amorphous SiO2/HfO2 with an oxide layer of 50% Pr and 50% W | ML-r2SCAN (remark: a learned potential made the glass; this method failed a lab check; the HfO2 is largely crystalline) | threshold shift: -0.383 V
amorphous SiO2–HfO2 dielectric stack incorporating a layer of Dy–In–O with cation fractions of 75% Dy and 25% In | ML-r2SCAN (remark: a learned potential made the glass; this method failed a lab check; the HfO2 is largely crystalline) | threshold shift: -0.316 V